| crystal | space group | method | result |
|---|---|---|---|
| InSb3Se6 | P21/m, #11 | ML-r2SCAN+rVV10 | elastic constant (C12) 19 GPa |
| Y2PtP2 | C2/m | ML-r2SCAN | resistivity times mean free path along best axis 33.7 ×10⁻¹⁶ Ω m² |
| Cd3O2Cl2 | P21/c, #14 | ML-r2SCAN | hole Frohlich coupling 4.7 |
| Rb4V2O7 | P-3m1 | ML-HSE06 | electronic polarisability 22.2 Å³ per formula unit |